Approximate values from a learned model for real and hypothetical materials (not first-principles results):

We ran ML-r²SCAN+U on InPbMoO6 in P42nm and found that its average electron effective mass is 1.13 m_e.